Estimates, from a fitted model

For each compound: ML-estimated bandgap [eV]; ML-estimated shear modulus [GPa]
BaY2S3.9O0.1 | 2.91, 33
Ba1.94Eu0.06YInTe5 | 1.34, 17
Fe0.98Mn0.02Cl3 | 2.17, 10
SrSnS2 | 1.95, 23
Sb1.88Bi0.12Te3 | 0.23, 19
K3InAs2 | 0.95, 10
CsEuGeS4 | 1.83, 12
RbDySe4 | 1.70, 18